Task: estimate the ML-r2SCAN result for copper sesquioxide [Fdd2, #43].
Answer: largest harvesting figure 1.06 GPa